Estimated by a model fitted to DFT

formula, theory, remark, result
orthorhombic CrB(010)/tetragonal Sn(110) junction, ML-predicted r2SCAN+rVV10, -, work of separation per unit area 3.1 J m⁻²
cubic K2SiF6(111)/hexagonal MoS2(0001) junction, ML-predicted r2SCAN+rVV10, -, work of separation per unit area 0.2 J m⁻²
tetragonal Hf2Ge(112)/trigonal BaMg2Sb2(0001) junction, ML-predicted r2SCAN+rVV10, this method failed a lab check: work of separation, work of separation per unit area 1.6 J m⁻²
bcc Li(110)/hexagonal Tc(0001) junction, ML-predicted r2SCAN+rVV10, -, work of separation per unit area 2.3 J m⁻²
monoclinic V2Se9(110)/cubic CaS(100) junction, ML-predicted r2SCAN+rVV10, -, work of separation per unit area 0.3 J m⁻²
cubic Nb3Sn(100)/NaCl-type NaH(100) junction, ML-predicted r2SCAN+rVV10, this method failed a lab check: work of separation, work of separation per unit area 1.1 J m⁻²
Pm-3m CoAl(110) on Pm-3m TmIn3(110), ML-predicted r2SCAN+rVV10, -, work of separation per unit area 2.4 J m⁻²
La(001) in contact with Si3N4(10−10) (α-silicon nitride structure), ML-predicted r2SCAN+rVV10, this method failed its lab check, interface separation energy 3.5 J m⁻²
rock-salt InTe(111)/scheelite CaWO4(112) junction, ML-predicted r2SCAN+rVV10, this method failed a lab check: work of separation, work of separation per unit area 0.4 J m⁻²
I4/m Ti5Te4(110) on Fm-3m DyH2(111), ML-predicted r2SCAN+rVV10, -, work of separation per unit area 1.1 J m⁻²
hexagonal MoS2(0001)/rhombohedral La4Ti3O12(01-12) junction, ML-predicted r2SCAN+rVV10, -, work of separation per unit area 0.5 J m⁻²
Fm-3m Co2MnSi(211) on Fm-3m Cu(100), ML-predicted r2SCAN+rVV10, -, work of separation per unit area 3.4 J m⁻²